Estimates from a network trained on simulations for possibly hypothetical materials (not calculations).

Crystal	Symmetry	Method	Static relative permittivity
LiLa2BS5	Pnma	ML-r²SCAN	18.2
AlCdSbTe	R3m, rhombohedral	ML-r2SCAN and r2SCAN+rVV10	11.3
Cu₃Lu₂Y₅Ba₅O₁₅	Cmce, orthorhombic	ML-r²SCAN	21.2
Mg₉Ba₃Ge₄O₂₀	I-42m, tetragonal	ML-r2SCAN0	9.6
ordered Mg₀.₆Cd₀.₄O	P6₃/mmc, hexagonal	ML-r²SCAN	11.7
CaNi3Ti4O12	Im-3	ML-r2SCAN+U, with HSE06's ε∞	149
KBSe₃	Cc, monoclinic	ML-r2SCAN and r2SCAN+rVV10	8.5
MgInGaSe4	I-4	ML-r2SCANh	8.5